ML-r2SCAN+rVV10 with HSE06 band edges gives F-43m ZnSe(110) on Fm-3m Rb2PtCl6(100) a valence offset (film less substrate) of 1.15 eV.